Approximate values from a learned model for known or invented materials.

orthorhombic Ti6NiRh5 [Cmmm]
functional: ML-r²SCAN
charge-current spin polarization P_j: 2 %

CdIn6Ga2As4S11 [R3m]
functional: ML-r²SCAN+rVV10
atomic volume: 23.7 Å3/atom

orthorhombic AgAs [Cmmm]
functional: ML-r²SCAN
reflectance at a wavelength of 450 nm: 45.3 %

tetragonal Mg6PdN [I4/mmm]
functional: ML-r²SCAN
reflectance at a wavelength of 633 nm: 68.7 %

CaIr2Al3 [P6/mmm]
functional: ML-r²SCAN
electronic density of states at the Fermi level N(E_F): 0.451 per eV per atom

monoclinic La2Sn4Ga3Si [Pm]
functional: ML-r²SCAN
average sound velocity: 2.13 km s⁻¹

tetragonal GdRu2 [P42/nbc]
functional: ML-r²SCAN
maximum plasma frequency: 4.41 eV

monoclinic Fe2TiBr8 [Cm]
functional: ML-r²SCAN+U+rVV10
n-type DOS effective mass: 10.8 m₀

monoclinic Sr3Al4In6Ga6Ni8 [Cm]
functional: ML-r²SCAN
cohesive energy (E_coh): 3.65 eV per atom

orthorhombic La3Pd2W2Ge4 [Immm]
functional: ML-r²SCAN
reflectance at a wavelength of 550 nm: 47.4 %

monoclinic Zn2FeAl6 [C2/m]
functional: ML-r²SCAN
ħω_p (intraband, unscreened): 4.76 eV

orthorhombic Pr2HfS5 [Pnma]
functional: ML-r²SCAN shifted to the HSE06 gap
energy at which direct absorption first reaches 10 per micrometre: 3.22 eV

rhombohedral Mg3CoH8 [R-3m]
functional: ML-r²SCAN+U+rVV10
atomic volume: 8.19 Å3/atom

rhombohedral Na4YU3N8 [R-3m]
functional: ML-r²SCAN
n-type DOS effective mass: 12.1 m₀

tetragonal Cu2Mg3Zr [P4/mmm]
functional: ML-r²SCAN
total density of states (TDOS) at E_F: 0.467 per eV per atom

orthorhombic Pd2Al [Pnma], V_{Pd}^{×} defect, in the palladium-rich limit
functional: ML-r²SCAN
change in total magnetic moment: 0.00 Bohr magnetons

hexagonal Al2Fe23Re3B9 [P6/mmm]
functional: ML-r²SCAN
ρλ along the worst axis: 21.7 ×10⁻¹⁶ Ω m²

trigonal Mn2CdRhSe4 [P3121]
functional: ML-r²SCAN
cohesive energy (E_coh): 3.58 eV per atom

tetragonal ScAlWSn [P4mm]
functional: ML-r²SCAN
reflectance at a wavelength of 650 nm: 53.3 %

hexagonal LiSr2CuAs2 [P-6m2]
functional: ML-r²SCAN shifted to the HSE06 gap
ideal solar cell efficiency η (thickness L = 0.5 μm, direct absorption): 25.7 %

monoclinic Se3Po2 [Cc]
functional: ML-r²SCAN and r²SCAN+rVV10
ionic contribution to the dielectric constant: 18.7

RhVO4 [C2/m]
functional: ML-r²SCAN+U
logarithmic derivative of the magnetic moment with respect to volume: 0.57

tetragonal CaLaEuSi2Ge4 [P-4m2]
functional: ML-r²SCAN
C11: 104 GPa

monoclinic Ba3MgSb2O9(001) slab [C2/c]
functional: ML-r²SCAN
estimated band gap at the surface: 3.21 eV

cubic Fr2CsYF6 [Fm-3m]
functional: ML-HSE
estimated E_g (direct): 7.96 eV

monoclinic YFeSc2O6 [P21]
functional: ML-r²SCAN+U
phonon contribution to the Helmholtz free energy (T = 50 K): 65.6 meV/atom

tetragonal FeMnSc4S8 [I41/a], T = 300 K
functional: ML-r²SCAN
100 × τ_4ph⁻¹/τ_total⁻¹ for heat-carrying modes: 7.8

monoclinic BaMg3TiN4 [Cm]
functional: ML-r²SCAN
average phonon frequency: 366 cm-1

monoclinic CaNbO2N [P21/c]
functional: ML-r²SCAN
VB1–VB2 splitting: 0.010 eV

orthorhombic FeV14Pd [Cmmm]
functional: ML-r²SCAN
E_coh with spin-orbit coupling: 4.66 eV per atom

orthorhombic Co5Fe5Nb6 [Amm2]
functional: ML-r²SCAN
bulk modulus of elasticity: 183 GPa

tetragonal BaAu3Ga4 [P4/mmm]
functional: ML-r²SCAN
solar absorptivity of the opaque material: 29.7 %